Machine-learning estimates, not calculations

Compound	Method	Work of separation [J/m²]
orthorhombic ScSi(001)/D8m W5Si3(100) interface	surrogate r2SCAN+rVV10	2.2